Machine-learning estimates, not calculations

ML-r²SCAN+rVV10 predicts that Y2C(0001) [R-3m]/Ti2N(110) [P42/mnm] has an interface separation energy of 2.24 J m-2.
ML-r²SCAN+rVV10 gives SiC(100) [F-43m]/TbNiSb(110) [F-43m] an interface separation energy of 3.41 J m-2.